# Surrogate-model predictions for real and hypothetical materials (not first-principles results)

According to ML-HSE06 + SOC, Zn0.0625Cd0.9375Te/CdS0.25Te0.75 on CdTe(110) (remark: this method failed a lab check) has a conduction band offset (second layer relative to the first layer) of -0.4 eV.
At the ML-r²SCANh level, monoclinic beryllium aluminate [C2/m] shows a total (electronic + ionic) dielectric constant of 9.
At the ML-r²SCAN with HSE06's shift level, Hf–Al–O–N glass (32.9 at.% Hf, 5.4 at.% Al, 37.7 at.% O and 24.1 at.% N) (remark: a learned potential made the glass; this method failed a lab check) shows an estimated Tauc optical gap of 3.5 eV.
At the ML-r²SCAN level, FeP [F-43m] shows a total (electronic + ionic) dielectric constant of 29.
According to ML-r²SCAN, monoclinic Co13Zn5 [C2/m] has a Drude plasma frequency of 5.6 eV.
According to ML-r²SCAN, ruthenium dissolved at low concentration in cubic tantalum [Im-3m] has a ΔH_sol (elemental solute reference) of -1.3 eV.
At the ML-r²SCAN level, monoclinic Au8VZn2 [C2/m] shows a Drude plasma frequency of 3.5 eV.
According to ML-r²SCAN, tetragonal LaPPt3(201) surface [P4/nmm] has a r²SCAN ΔE_ads(S) of -1.9 eV.